compound  symmetry  functional  result
Te20O41  P1  ML-HSE06  estimated band gap 4.0 eV
SrLaAgTeSe2  Cmcm  ML-r2SCAN and r2SCAN+rVV10  static permittivity 14